At the ML-r²SCAN level, Ba2SrGeSe5 (Ama2) shows a sum of IR intensities of 1583 km/mol.
According to ML-r²SCAN, Y8Al8Cu4Ir5 (P4/mmm) has an ε2^inter(1 eV) of 34.0.
According to ML-r²SCAN+rVV10, C12H10CoN8 (P-1) has a pressure coefficient of the band gap dE_g/dP of -22 meV/GPa.
According to ML-r²SCAN, Ag2Mg3Ca (P6/mmm) has an elastic tensor component C33 of 88 GPa.
At the ML-r²SCAN+rVV10 level, Ba2Sb (I4/mmm) (remark: probably metallic, and in good metals electrons carry most of the heat) shows a κ_min of 0.306 W/(m K).
According to ML-r²SCAN+rVV10, Ag7SbSe6 (R3) has a minimum plasma frequency of 0.59 eV.
According to ML-DD-r²SCANH with spin-orbit coupling, AlGaMgSe4 (Ama2) has a DD-r2SCANH minimum direct gap minus fundamental gap of 0.011 eV.
According to ML-r²SCAN+rVV10, Pd4Sr3Ge4 (Immm) has a spectral reflectance R(λ) at 650 nm of 60.3 %.